Estimates, from a fitted model

For each compound: ML-estimated bandgap [eV]; ML-estimated Debye temperature θ_D [K]
AuBaSe3Cl: 1.7, 156
BaTi0.98Si0.02O3: 3.2, 413
Cd0.2Ga0.8Sb0.87Te0.13: 0.68, 237
Bi2Se2.85O0.15: 0.42, 170
Nd2.85La0.15WCl3O6 (#176): 3.6, 339
Li0.5GePb1.75S3.94Se0.06: 2.0, 201
Ba3Hf2Ti0.96Sn0.04O9: 3.6, 474
Bi3S4: 1.1, 185